Properties predicted by machine learning (not first-principles results):

Compound  Symmetry  Case  Theory  Remark  Result
Na₇Ta₂H₇O₁₂  #146  -  ML-HSE  -  energy of formation -1.79 eV per atom
rubidium magnesium tin oxide (Rb₂MgSnO₄)  #29  -  ML-HSE  -  predicted band gap 4.31 eV
KRhIn₂ intermetallic  #63  (010)-oriented surface  ML-r²SCAN  -  surface energy 0.28 J/m²
NbAl₃/ZnO(0001̄) interface  -  -  ML-r2SCAN with HSE06 band edges  this method failed a lab check  electron barrier -0.23 eV
Co(H₃PO₄)₂(H₂PO₄)₂  #2  -  ML-r2SCAN+U+rVV10 and HSE06  -  electronic permittivity 2.37
K3LiMgNiAs2S2  P2221  -  ML-HSE  -  predicted band gap 1.46 eV
(021)-oriented Sr₃(BiO₄)F₄ surface  #51  -  ML-r²SCAN  -  ionization potential 5.40 eV
(001)-oriented barium phosphide surface  #90  -  ML-r²SCAN  -  surface energy 0.51 J/m²
Os-doped Au at 900 K  -  -  ML-r²SCAN  -  free energy of segregation to grain boundaries -0.10 eV
Ba4AsCl5  C2/m  -  ML-HSE  -  predicted band gap 2.21 eV
Pt₅V₂₄ intermetallic  #217  (110)-oriented surface  ML-RPBE  -  adsorption energy of OH by RPBE -1.81 eV
Lu2TaS6  P-31m  (10-12) surface  ML-r2SCAN+D4  -  work function 6.20 eV
amorphous S-Ge-Sc (33 at.% Ge and 17 at.% Sc, balance S)  -  -  an ML model of a learned potential  -  density 3.40 g/cm³
palladium zirconium oxide (PdZrO₃)  #4  -  ML-r²SCAN  without LO-TO splitting  top optical phonon 691 cm⁻¹
Cs₄Mn₆Au₃Se₄S₁₁  #2  neutral vacant sulfur site (Va_S), at the S-rich extreme  ML-r²SCAN  -  defect formation energy 0.94 eV
yttrium iron oxide (Y₃Fe₄O₁₂)  #204  neutral vacant oxygen site (Va_O), at the O-rich extreme  ML-r²SCAN  -  defect formation energy 1.29 eV
scandium copper telluride (ScCuTe₂)  #156  neutral vacant copper site (Va_Cu), at the Cu-rich extreme  ML-r2SCAN+rVV10  -  defect formation energy -0.31 eV
CuRh₂ intermetallic  #8  -  ML-HSE  -  predicted band gap 0.00 eV
Zr2CuCoSb2  I222  -  ML-HSE  -  electronic permittivity 18.8
film of HfW on amorphous Al₂O₃  -  -  ML-r²SCAN  a learned potential made the glass  unrelaxed work of separation 3.61 J/m²
cubic Ca(111)/orthorhombic GeSe(001) junction  -  -  ML-r2SCAN+rVV10  this method failed a lab check  work of separation 2.09 J/m²
LaOs₂/CdS(0001) interface  -  -  ML-r²SCAN  -  interface energy -2.05 J/m²
Zr₉PO₂₀  #1  -  ML-r2SCAN+U  without LO-TO splitting  top optical phonon 904 cm⁻¹
Ga₅P₃Te₃  #4  -  ML-r²SCAN  -  energy of formation -0.42 eV per atom
(100)-oriented C₆H₁₄N₄ surface  #15  -  ML-r2SCAN+rVV10  -  surface energy 0.11 J/m²
amorphous Sc₂O₃–1L-WSe₂ interface  -  -  ML-r2SCAN with hybrid band edges  a learned potential made the glass; this method failed a lab check  electron barrier 2.01 eV
Sr3ZrTi2Si3O15  C2/c  (100) surface  ML-r²SCAN  -  ionization potential 6.44 eV
strontium rhodium gold oxide (Sr₈RhAuO₁₂)  #2  -  ML-HSE  -  predicted band gap 1.95 eV
amorphous Ge32As20Sb14Te34  -  -  ML-r2SCAN+rVV10  a learned potential made the glass  formation energy 0.08 eV/atom
VCr2C2  Cmc21  (010) surface  ML-r²SCAN  -  surface energy 2.44 J/m²
amorphous B₀.₆La₀.₄O₁.₇–Ge interface  -  -  ML-r2SCAN with hybrid band edges  a learned potential made the glass; this method failed a lab check  electron barrier 3.71 eV
PrSI  #166  -  ML-r2SCAN+rVV10  -  shear modulus 10.2 GPa